Machine-learning estimates, not calculations

1. cubic NaCl(110) on a t-HfO2(001) substrate: estimated r2SCAN+rVV10 work per unit area to separate the interface into two free surfaces 0.44 J/m2
2. ilmenite-type CaSnO3(10-14) on a tetragonal CuAlSe2(110) substrate: estimated r2SCAN+rVV10 work per unit area to separate the interface into two free surfaces 1.35 J/m2
3. CaSnO3(001)/Tl(0001) interface: estimated r2SCAN+rVV10 (remark: this method failed a lab check: a work of adhesion's change between two substrates) reversible work per unit area to separate the interface into two free surfaces 0.77 J/m2
4. Pm-3m SrHg(100) on Im-3m Na(100): estimated r2SCAN+rVV10 work per unit area to separate the interface into two free surfaces 0.89 J/m2
5. C2/m NbSb2(20-1) on P42/mnm FeF2(101): estimated r2SCAN+rVV10 (remark: this method failed a lab check: work of separation) work per unit area to separate the interface into two free surfaces 0.89 J/m2
6. hexagonal WC(10-11) on a hexagonal LaZn5(10-10) substrate: estimated r2SCAN+rVV10 work per unit area to separate the interface into two free surfaces 3.31 J/m2
7. hexagonal LaCu2(0001) on a zircon-type CaCrO4(100) substrate: estimated r2SCAN+rVV10 (remark: this method failed a lab check: work of separation) work per unit area to separate the interface into two free surfaces 2.93 J/m2
8. L12-ordered CuAu3(100) on a tetragonal CoGa3(100) substrate: estimated r2SCAN+rVV10 work per unit area to separate the interface into two free surfaces 2.8 J/m2
9. scheelite-type CaZnF4(101) on an orthorhombic InGaN2(100) [wurtzite (11-20)] substrate: estimated r2SCAN+rVV10 work per unit area to separate the interface into two free surfaces 1.37 J/m2
10. CsCl-type ErMg(100) on a body-centered cubic Li(100) substrate: estimated r2SCAN+rVV10 work per unit area to separate the interface into two free surfaces 1.42 J/m2
11. 3C-Ag(111) on a hexagonal AlN(11-20) substrate: estimated r2SCAN+rVV10 (remark: this method failed a lab check: work of separation) work per unit area to separate the interface into two free surfaces 1.15 J/m2
12. Ni(001) on Al2SiO5(101) (andalusite structure): estimated r2SCAN+rVV10 (remark: this method failed a lab check: a work of adhesion's change between two substrates) reversible work per unit area to separate the interface into two free surfaces 1.23 J/m2
13. cubic PrB6(111) on a 4H-CdBr2(0001) [4H polytype] substrate: estimated r2SCAN+rVV10 (remark: this method failed a lab check: work of separation) work per unit area to separate the interface into two free surfaces 0.27 J/m2
14. cubic LaZn(110) on a rhombohedral MgAl2Se4(0001) substrate: estimated r2SCAN+rVV10 (remark: this method failed a lab check: work of separation) work per unit area to separate the interface into two free surfaces 0.55 J/m2
15. orthorhombic Nb5B6(010) on a cubic Pd3Sn(100) substrate: estimated r2SCAN+rVV10 work per unit area to separate the interface into two free surfaces 4.47 J/m2
16. orthorhombic Fe3Al2Si4(021) on a rhombohedral CuRhO2(10-14) substrate: estimated r2SCAN+rVV10 (remark: this method failed a lab check: work of separation) work per unit area to separate the interface into two free surfaces 3.09 J/m2
17. Fm-3m NiSi2(111) on Pnma Ca3SiO(110): estimated r2SCAN+rVV10 (remark: this method failed a lab check: work of separation) work per unit area to separate the interface into two free surfaces 1.76 J/m2
18. rhombohedral CaCN2(01-12) on a tetragonal Sr4P2O(001) substrate: estimated r2SCAN+rVV10 work per unit area to separate the interface into two free surfaces 0.62 J/m2
19. orthorhombic RuSb2(110) on a cubic InSb(110) substrate: estimated r2SCAN+rVV10 work per unit area to separate the interface into two free surfaces 0.73 J/m2
20. rhombohedral HgIn(10-14) on a cubic LaRh2(111) substrate: estimated r2SCAN+rVV10 work per unit area to separate the interface into two free surfaces 2.45 J/m2
21. Cmcm CaTi2O4(001) on Pna21 ZnCl2(010): estimated r2SCAN+rVV10 (remark: this method failed a lab check: work of separation) work per unit area to separate the interface into two free surfaces 1.39 J/m2
22. FeB-type ZrGe(110) on a cubic CdTe(110) substrate: estimated r2SCAN+rVV10 (remark: this method failed a lab check: work of separation) work per unit area to separate the interface into two free surfaces 1.02 J/m2
23. hexagonal Nb2AlC(0001) on a B35 CoSn(10-10) substrate: estimated r2SCAN+rVV10 work per unit area to separate the interface into two free surfaces 4.45 J/m2
24. Pnnm FeP2(001) on F-43m BN(110): estimated r2SCAN+rVV10 work per unit area to separate the interface into two free surfaces 1.23 J/m2